Rough figures, taken from calculations and perturbed at random

compound; space group; case; functional; remark; result
SnO; P4/nmm; migration of interstitial Mo, tetragonal, charge +2, unpaired electrons: 2; approximate HSE06; The search reached its limit of time before it had tried every likely hop, so a lower path is likelier than usual; migration barrier (within the (0 0 1) plane) 1.91 eV
α-Al2O3; -; complex of Cl in place of one O atom and a missing Al atom; approximate HSE06; "Cl_O–v_Al(+2) can rearrange into a lower defect; Cl_O–v_Al can rearrange into a lower defect"; ε(+2/+1) − E_V 0.88 eV